Predictions of a model fitted to DFT for possibly hypothetical materials (not simulated directly).

ML-r2SCAN meta-GGA run on BiErPd (space group #62) finished: room-temperature resistivity = 60 μΩ cm
ML-r2SCAN meta-GGA run on Au₁₂Mg₂Pd₃Ti₂ (space group #12) finished: room-temperature resistivity = 25.6 μΩ cm
ML-r2SCAN meta-GGA run on CuZn₃ (space group #194) finished: room-temperature resistivity = 4.62 μΩ cm
ML-r2SCAN meta-GGA run on Co₅Ge₃Ni (space group #62) finished: room-temperature resistivity = 59 μΩ cm
ML-r2SCAN meta-GGA run on AsMo₂ (space group #194) finished: room-temperature resistivity = 42.0 μΩ cm
ML-r2SCAN meta-GGA run on V11Ge8 (space group Pnma) finished: room-temperature resistivity = 179 μΩ cm
ML-PBEsol with spin–orbit coupling run on CuIn₃Pt₂Sc₃ (space group #148) finished: room-temperature resistivity = 39.6 μΩ cm
ML-DFT (PBEsol) run on CoIr₅V₆ (space group #12) finished: room-temperature resistivity = 35.5 μΩ cm
ML-r2SCAN meta-GGA run on CCa₃Sn (space group #221) finished: room-temperature resistivity = 48 μΩ cm
ML-r2SCAN meta-GGA run on CaNU₃ (space group #221) finished: room-temperature resistivity = 51 μΩ cm
ML-r2SCAN meta-GGA run on DyFeIn (space group #186) finished: room-temperature resistivity = 65 μΩ cm
ML-r2SCAN meta-GGA run on RhZr₂ (space group #139) finished: room-temperature resistivity = 19.1 μΩ cm